Estimated by a model fitted to DFT

CuPd(110)–niobium pentoxide (111) interface
functional: ML-predicted r2SCAN+rVV10
remark: this method failed a lab check: a work of adhesion's change between two substrates
interfacial cleavage energy: 1.09 J m⁻²